Provenance: each value below was estimated by a machine-learned model emulating the named method, and none was calculated or measured. Some random noise has been added.

With exchange and correlation described by surrogate r2SCAN, the relaxed separation work (lower of the values for leaving the impurity on the film or on the substrate) for the Sn(100)/YF3(001) (β-YF3 structure) interface after the addition of N at 0.62 monolayer coverage (remark: not checked against measurements) is 0.67 J/m2.
The surrogate r2SCAN result for the relaxed film-substrate work of separation of TiN(001) bonded to Mo-ended Mo2B(001) (CuAl2 structure) with 4.9 atoms/nm² of O in between (remark: not checked against measurements) is 0.82 J/m².
We consider Ta-ended tungsten carbide-type TaN(10-12) covered first with Mg at a dose of 6.4e14 cm^-2 and then with Ag(111) (remark: this method has passed no lab check, and failed one on pairs that react), for which the surrogate r2SCAN+rVV10 relaxed work of separation (impurity left on the energetically preferred surface) is 2.3 J/m².
If surrogate r2SCAN+rVV10 is used for LaInO3(010) (orthorhombic perovskite structure) covered first with F at 10.8 atoms per nm² and then with Ag(111) (remark: this method failed a lab check: a work of adhesion's change between two substrates), the resulting work of separation (relaxed, with the impurity staying on whichever surface gives the lower energy) is about 2.2 J/m2.
With the surrogate r2SCAN functional, the relaxed work of separation (impurity left on the energetically preferred surface) for VC(001) (rock salt structure) covered first with P at 1.00 monolayer coverage and then with Sn(100) (remark: not checked against measurements) works out to about 0.04 J/m².
Method: surrogate r2SCAN+rVV10; property: relaxed work of separation (cost per unit area of detaching the film, with the impurity on the more favourable face); structure: La(001)/Hf-ended orthorhombic perovskite-type SrHfO3(101) with C at a coverage of 3/4 ML between film and substrate (remark: this method failed a lab check: a work of adhesion's change between two substrates); value: about 1.9 J/m2.
For the relaxed work of separation for W-ended WC(0001) (tungsten carbide structure) coated with Zn(0001), with F at 7.8 atoms per nm² at the boundary (remark: this method has passed no lab check, and failed one on pairs that react), the surrogate r2SCAN+rVV10 value is about 0.8 J/m2.
Turning to a film of AgMg(110) on TiSi-ended Ti5Si3(10-11) (Mn5Si3 structure) with N impurities at 9.0e14 cm⁻² at the interface (remark: not checked against measurements), the surrogate r2SCAN work of separation (relaxed, with the impurity staying on whichever surface gives the lower energy) amounts to 1.23 J/m².
If surrogate r2SCAN+rVV10 is used for the Mo(110)/Ti-ended TiB2(0001) (aluminium diboride structure) interface after the addition of 3.2 atoms of F per square nanometre (remark: this method has passed no lab check, and failed one on pairs that react), the resulting separation energy per unit area (after relaxation, impurity kept on the side that minimizes the energy) is 3.5 J/m2.
Checked the surrogate r2SCAN relaxed separation work (lower of the values for leaving the impurity on the film or on the substrate) for Cd(0001) deposited over 8.0 atoms of H per square nanometre on B-ended Ta2B(001) (CuAl2 structure) (remark: not checked against measurements) and got about 0.7 J/m2.
With surrogate r2SCAN+rVV10, the interfacial work of separation (both surfaces relaxed, impurity retained by the one that binds it more strongly) for the interface between Pd(111) and RuO2(110) (rutile structure) containing P at 2.6 atoms per nm² (remark: this method has passed no lab check, and failed one on pairs that react) is 1.72 J/m2.
Density functional theory with surrogate r2SCAN puts the work of separation after relaxation for W(110) on rock salt-type CaO(110) with O at 1.00 monolayer coverage where the two meet (remark: not checked against measurements) at about 1.71 J/m².
